## Cs3RbLu4O8 (R-3m), O vacancy, in the growth that favours it most
ML-r2SCAN with HSE06 band edges results
remark: further charges may be stable
formation energy ΔE<sub>f</sub> with the Fermi level at the center of the bandgap: 1.03 eV

## Ca<sub>5</sub>BaTe<sub>6</sub> (C2/m), La at the Ba position (La<sub>Ba</sub>), Δμ at the growth limit of lowest defect ΔH<sub>f</sub>
ML-r2SCAN+rVV10 with HSE06 band edges results
remark: further charges may be stable
formation energy ΔE<sub>f</sub> with the Fermi level at the center of the bandgap: -0.91 eV